Machine-learning estimates, not calculations

Formula & Symmetry & Case & Functional & Migration barrier [eV] \\
\hline
rutile titanium(IV) oxide & - & diffusion of interstitial W, q = +2 & ML-predicted r²SCAN & 1.9 \\
TiN & Fm-3m & Cl migration by the vacancy mechanism, rock-salt, on N's site, paired with a vacancy of N & estimated r²SCAN & 3.57 \\
wurtzite beryllium monoxide & - & diffusion of interstitial As, q = +1 & ML-estimated r²SCAN & 1.3 \\
cuprite red copper oxide & - & diffusion of interstitial Br, q = +1 & ML-predicted r²SCAN & 0.69 \\
gallium mononitride (GaN) & - & diffusion of interstitial H, q = -1 & ML-estimated r²SCAN & 1.7 \\
C54 titanium disilicide & - & diffusion of Ti-site P via Ti vacancies & estimated r²SCAN & 3.88 \\
polar orthorhombic hafnium(IV) oxide & - & diffusion of interstitial Ag, q = +2 & ML-HSE06 & 1.73 \\
C & Fd-3m & Pd migration by the interstitial mechanism, diamond-cubic, charge +1 & ML-predicted r²SCAN & 3.07 \\
SnO2 & P42/mnm & W migration by the interstitial mechanism, rutile, charge +4 & ML-estimated HSE06 & 1.81 \\
4H-carborundum & - & diffusion of interstitial Ta, q = +1 & ML-predicted r²SCAN & 2.31 \\
rhombohedral lithium metatantalate & - & diffusion of interstitial Ge, q = +2 & surrogate r²SCAN & 1.49 \\
bixbyite yttrium sesquioxide & - & diffusion of O-site S via O vacancies, q = +2 & surrogate HSE06 & 1.87 \\
zinc-blende boron monoarsenide & - & diffusion of interstitial H, q = -1 & surrogate HSE06 & 1.12 \\
θ-aluminum(III) oxide & - & diffusion of O-site S via O vacancies, q = -2 & ML-estimated HSE06 & 4.74 \\
tetragonal tin(II) oxide & - & diffusion of interstitial Fe, q = +2 & estimated r²SCAN & 0.69 \\
zinc-blende boron nitride & - & diffusion of interstitial Co, q = 0 & ML-estimated r²SCAN & 0.78 \\
cadmium(II) telluride (CdTe) & - & diffusion of Cd-site Mn via Cd vacancies, q = -1 & ML-r²SCAN & 1.3 \\
elemental silicon (Si) & - & diffusion of Si-site In via Si vacancies, q = +1 & surrogate r²SCAN & 2.12 \\
orthorhombic yttrium(III) fluoride & - & diffusion of interstitial Nb, q = +5 & ML-predicted r²SCAN & 2.51 \\
rutile germanium(IV) oxide & - & diffusion of interstitial Co, q = 0 & ML-predicted HSE06 & 0.39 \\
aluminium arsenide (AlAs) & - & diffusion of Al-site Ga via Al vacancies, q = -3 & ML-predicted r²SCAN & 1.97 \\
SiO2 & P3221 & Mg migration by the interstitial mechanism, α-quartz, charge 0 & surrogate r²SCAN & 0.68 \\
gallium monophosphide (GaP) & - & diffusion of interstitial S, q = +2 & ML-estimated r²SCAN & 1.33 \\
fluorite-type calcium difluoride & - & diffusion of interstitial Cr, q = 0 & surrogate r²SCAN & 1.27 \\